# Surrogate-model predictions for real and hypothetical materials (not first-principles results)

According to ML-DFT (r2SCAN), Ni₃PdGe₄ (Pm) has a lowest plasma frequency of 4.2 eV.
According to ML-r2SCAN+rVV10 shifted to the HSE06 gap, C₁₁H₆BrO₃P (P1̄) has a refractive index at long wavelengths of 1.8.
According to ML-DFT (r2SCAN), Ti₃MoC₄ (P6₃/mmc) has a states at Fermi level of 0.12 per eV per atom.
At the ML-DFT (r2SCAN) level, PdSn₃Ge₄ (Pm) shows an interband ε2 (1.5 eV) of 37.
According to ML-r2SCAN+rVV10, CsMgAuSe₂ (Cmme) has a distance to the next conduction band of 0.2 eV.
According to ML-DFT (r2SCAN), Ga₇Ag₁₀Hg₇ (R3̄m) has a volume of 19 Å³/atom.
At the ML-DFT (PBEsol) level, Ag₆Ru₂Ga₇Tc₂ (P3̄m1) shows a Young's modulus of 129 GPa.
According to ML-DFT (r2SCAN), CuRh₄Zn₂Al (P4/mmm) has a reflectance (633 nm) of 50 %.
At the ML-r2SCAN+rVV10 level, melt-quenched amorphous 59.3SnO₂·23.5Ga₂O₃·17.3WO₃ (remark: a learned potential made the glass) shows a mean bond length of 1.98 Å.
At the ML-DFT (r2SCAN) level, CeTh₂B₆C₃ (R3̄m) shows an interband ε2 (1 eV) of 25.
According to ML-DFT (r2SCAN), NbGaGe (Fdd2) has a states at Fermi level of 0.30 per eV per atom.
According to ML-r2SCAN with HSE06 band edges, a Hᵢ center in SrMg₂S₃ (P3̄m1) (growth conditions giving the lowest defect formation energy) (remark: further charges may be stable) has a formation energy with Fermi level at valence band top (charge +1) of -0.1 eV.
According to ML-DFT (r2SCAN), As₂NbS₃ (R3̄m) has a lowest plasmon of 20 eV.
According to ML-r2SCAN+U, YPuNbPbW₂O₁₂ (Cc) has a predicted band gap with spin-orbit coupling of 0.7 eV.
According to ML-r2SCAN+rVV10, La₃Y₃SnSb₂S₃ (Cmmm) has a states at the Fermi level of 0.38 per eV per atom.
At the ML-DFT (r2SCAN) level, Y₂Te₃ (P2₁/m) shows a Debye temperature of the mean phonon frequency of 213 K.
According to ML-DFT (r2SCAN), TlPdF3 (Pm-3m) has a predicted band gap with spin-orbit coupling of 1.2 eV.
At the ML-r2SCAN+rVV10 shifted to the HSE06 gap level, Na2SrCdSb2 (Pmc21) shows a refractive index at long wavelengths of 3.2.
At the ML-DFT (r2SCAN) level, YPd₂Ga (Pnma) shows a net magnetic moment of 0.00 μB/atom.
According to ML-hybrid DFT (HSE06), Tb₄In₂O₉ (P3̄c1) has an electronic polarisability of 25 Å³ per formula unit.
At the ML-r2SCAN shifted to the HSE06 gap+SOC level, Pb₇Se₂I₆Cl₄ (C2/m) shows an onset of direct absorption at 1 per μm of 2.0 eV.
At the ML-DFT (r2SCAN) level, TiPd₂Bi (Pmmn) shows an interband ε2 (1.5 eV) of 31.
According to ML-DFT (r2SCAN), Co₃Ag₃Ru₃Au (C2/m) has a unscreened plasma energy of free electrons of 4.4 eV.
At the ML-r2SCAN+rVV10 shifted to the HSE06 gap level, YHBr₂ (P6₃/mmc) shows an efficiency of an ideal solar cell 0.5 μm thick by direct absorption of 0 %.